Rough figures, taken from calculations and perturbed at random

- β-Ga2O3, C substituting for O immediately neighbouring one H atom in an interstitial position: approximate HSE06 ε(+3/+1) above the valence band maximum 2.49 eV
- θ-Al2O3 in C2/m, Si_Al substitution beside substitutional silicon on the aluminum sublattice: approximate HSE06 binding energy with pair and constituents neutral 1.53 eV
- wurtzite GaN, phosphorus substituting for nitrogen beside germanium replacing a gallium atom: approximate HSE06 stabilization energy of the pair in Ge_Ga(+1) + P_N(0) → Ge_Ga–P_N(+1) -0.25 eV
- monoclinic HfO2, N atom occupying an O site paired with substitutional Sn on the Hf sublattice: approximate HSE06 (remark: the host may rearrange around N_O–Sn_Hf(+5)) transition level above valence band (+5/+4) 0.2 eV
- diamond-cubic Ge in Fd-3m, Ga on Ge's site next to S on Ge's site: approximate HSE06 distance of the +1/0 level below the conduction band 0.12 eV
- Si in Fd-3m, +1 state of the interstitial Cl atom, diamond-cubic: approximate r2SCAN (remark: The program warned of excitonic_instability at the lowest form or on the highest hop, so an electronic state may not be the lowest; At the highest saddle the closed shell isn't the lowest electronic state) rate-limiting migration barrier (in all three dimensions) 2.29 eV
- 4H-SiC in P63mc, Sc replacing a Si atom beside O replacing a C atom: approximate HSE06 transition level above valence band (+1/0) 2.51 eV
- wurtzite AlN in P63mc, C atom occupying a N site paired with substitutional Ge on the Al sublattice: approximate HSE06 complex binding energy, C_N(0) + Ge_Al(+1) → C_N–Ge_Al(+1) 0.51 eV
- monoclinic ZrO2 in P21/c, substitutional Ca on the Zr site adjacent to Ti occupying one Zr site: approximate HSE06 ε(-2/-3) − E_V 4.36 eV
- zinc-blende GaAs, complex of In substituting for Ga and Mg on the Ga site: approximate HSE06 stabilization energy of the pair in In_Ga(0) + Mg_Ga(-1) → In_Ga–Mg_Ga(-1) -0.14 eV
- alpha-quartz SiO2 in P3221, single Ge atom replacing Si and Ga at a site normally held by Si side by side: approximate HSE06 binding energy (attraction positive) for Ga_Si(+1) + Ge_Si(0) → Ga_Si–Ge_Si(+1) 0.33 eV